Surrogate-model predictions

hexagonal La2O3 (space group P-3m1), Al on La's site next to Ba on La's site by ML-estimated HSE06 hybrid DFT => E_bind (> 0 is attractive) for (Al_La–Ba_La)′ from Al_La× + Ba_La′ 0.28 eV
sinoite (N2OSi2), Fe_Si–F_i center by ML-HSE06 hybrid DFT => E_bind (> 0 is attractive) for EF = Ev + Eg/2 -0.32 eV
Si, Ge_Si–Na_Si center by ML-predicted HSE06 hybrid DFT => E_bind (> 0 is attractive) for (Ge_Si–Na_Si)• from Ge_Si× + Na_Si• 0.28 eV
HfO2 (space group Pca21), Sc_Hf–F_i center by ML-HSE06 hybrid DFT (remark: shallow levels aren't counted) => (2-/1-) level's depth below the conduction band minimum 4.6 eV
monoclinic O2Zr, Mo_Zr–P_O center by surrogate HSE06 hybrid DFT (remark: shallow levels aren't counted) => (1-/0) level's depth below the conduction band minimum 1.58 eV
cubic AsB, Be_B–F_As center by ML-predicted HSE06 hybrid DFT => E_bind (> 0 is attractive) for (Be_B–F_As)• from Be_B′ + F_As•• 2.17 eV
bixbyite In2O3 (space group Ia-3), interstitial Al (Al_i) diffusion, charge state +1 by ML-predicted HSE06 hybrid DFT => migration barrier 1.29 eV
anatase TiO2 (space group I41/amd), As on Ti's site next to W on Ti's site by ML-estimated HSE06 hybrid DFT (remark: shallow levels aren't counted) => (2+/3+) level relative to the valence band maximum 3.19 eV